Output of a DFT surrogate.

When Gd6Al4Ni4Ge4O27 (P21/c) is calculated with ML-r²SCAN+U and HSE06, the electronic dielectric constant is 3.85. We ran ML-r²SCAN on ZrBeAl$_{2}$Fe$_{2}$N$_{6}$ (C2/c) and found that its high-frequency dielectric constant ε$_{∞}$ (r2SCAN) is 8.6. We ran ML-r²SCAN and r²SCAN+rVV10 on BaCa$_{3}$Bi$_{4}$S$_{10}$ (P-3m1) and found that its electronic dielectric constant is 7.80. When Sr$_{3}$Y$_{2}$MoO$_{9}$ (C2/c) is calculated with ML-HSE, the electronic dielectric constant is 4.02. When Sr$_{5}$LaAlHf$_{3}$Si$_{2}$O$_{18}$ (P3) is calculated with ML-r²SCAN, the electronic dielectric constant is 3.71. We ran ML-HSE06, on the structure from r²SCAN+U on ScMo(BO$_{3}$)$_{2}$ (R-3) and found that its electronic dielectric constant is 3.79. When BaYFe$_{3}$Cu$_{4}$Se$_{9}$ (P2/m) is calculated with ML-HSE, the electronic dielectric constant is 9.1. We ran ML-HSE on AgAsS$_{2}$ (Cc) and found that its electronic dielectric constant is 7.71. When Mg$_{3}$Ta$_{3}$Al$_{16}$Si$_{3}$N$_{27}$ (Pc) is calculated with ML-r²SCAN, the high-frequency dielectric constant ε$_{∞}$ (r2SCAN) is 4.79. When Li$_{6}$CaTe$_{4}$ (P4$_{2}$/nmc) is calculated with ML-r²SCAN, the electronic dielectric constant is 4.85. We ran ML-HSE on SrSm$_{2}$Pa$_{2}$Ga$_{2}$O$_{12}$ (Cc) and found that its electronic dielectric constant is 4.15. We ran ML-HSE on Cu$_{2}$BeO$_{4}$ (I4$_{1}$/amd) and found that its electronic dielectric constant is 5.79. When Ba$_{2}$Cu(PO$_{4}$)$_{2}$ (C2/m) is calculated with ML-r²SCAN and HSE06, the electronic dielectric constant is 2.68. We ran ML-HSE on Ca$_{8}$As$_{2}$S$_{5}$ (C2/m) and found that its electronic dielectric constant is 5.45. We ran ML-r²SCAN on SiNCl (Pca2$_{1}$) and found that its high-frequency dielectric constant ε$_{∞}$ (r2SCAN) is 2.99. We ran ML-r²SCAN on K$_{3}$RbTi$_{2}$Al$_{4}$P$_{8}$ (Pca2$_{1}$) and found that its high-frequency dielectric constant ε$_{∞}$ (r2SCAN) is 7.23. When Na$_{2}$BiIO$_{6}$ (P2$_{1}$/c) is calculated with ML-HSE, the electronic dielectric constant is 4.25. We ran ML-r²SCAN on Gd$_{4}$Si$_{2}$O$_{7}$(OH)$_{2}$·H$_{2}$O (Imm2) and found that its electronic dielectric constant is 3.57. When Rb$_{12}$Gd$_{3}$In$_{11}$O$_{26}$ (R3) is calculated with ML-r²SCAN, the high-frequency dielectric constant ε$_{∞}$ (r2SCAN) is 3.78. We ran ML-r²SCAN on La$_{3}$AsO$_{7}$ (C222$_{1}$) and found that its electronic dielectric constant is 4.28. When CsDyGeI6 (P312) is calculated with ML-r²SCAN, the high-frequency dielectric constant ε$_{∞}$ (r2SCAN) is 3.87. When LiBeVO$_{4}$ (I-4) is calculated with ML-r²SCANh, the electronic dielectric constant is 3.13. We ran ML-r²SCAN+U and HSE06 on FeScSi$_{2}$O$_{7}$ (C2) and found that its electronic dielectric constant is 3.46. When ZnBe$_{7}$O$_{8}$ (C2) is calculated with ML-HSE, the electronic dielectric constant is 3.03. When La$_{2}$Mo$_{2}$H$_{3}$N$_{7}$ (P-42$_{1}$m) is calculated with ML-HSE, the electronic dielectric constant is 5.54. When RuTe$_{2}$ (Pa-3) is calculated with ML-HSE, the electronic dielectric constant is 14.9. When AcZrNbO6 (C2) is calculated with ML-HSE, the electronic dielectric constant is 3.97. When PdFe$_{2}$S$_{4}$O$_{16}$ (P-1) is calculated with ML-r²SCAN and r²SCAN+rVV10, the electronic dielectric constant is 3.44. When MgSi$_{3}$O (P3) is calculated with ML-r²SCAN, the high-frequency dielectric constant ε$_{∞}$ (r2SCAN) is 8.6. When PbGeOI2 (C2/m) is calculated with ML-HSE, the electronic dielectric constant is 6.43. We ran ML-r²SCAN+U on Zn$_{2}$AuSbO$_{6}$ (Cccm) and found that its electronic dielectric constant is 4.81. When Ba$_{2}$Cu(BO$_{3}$)$_{2}$ (P2$_{1}$/c) is calculated with ML-HSE, the electronic dielectric constant is 3.14.